# Predictions of a model fitted to DFT for known or invented materials (not calculations)

Calculations on SrRhCu intermetallic (Imm2) with ML-r²SCAN yield an opaque-surface solar absorptance α_sol of 45 %. With ML-r²SCAN, we obtain for La3Zn2Ni4 (C2/m) an unscreened plasma energy (minimum over polarisation directions) of 2.7 eV. With ML-r²SCAN, we obtain for BaSrPdS3 (barium strontium palladium sulfide) (Imm2) an elastic tensor component C12 of 29 GPa. Calculations on KSbSe2S (Immm) with ML-HSE yield an estimated minimum direct band gap of 1.1 eV. Calculations on Ca4TeON4 (I4/m) with ML-r²SCAN yield an atomisation energy per atom of 4.5 eV atom⁻¹. Calculations on SrKIn2Si2 (strontium potassium indium silicide) (P-3m1) with ML-r²SCAN yield an estimated SOC-corrected band gap of 0.0 eV. With ML-r²SCAN, we obtain for YCoGe2 (yttrium cobalt germanide) (Cmcm) a plasmonic quality factor −ε_1/ε_2 at 633 nm of 0.0. Calculations on BiPO4 (C2/c) (calculated at 300 K) with ML-r²SCAN yield a c-axis lattice thermal conductivity of 3.1 W/(m K).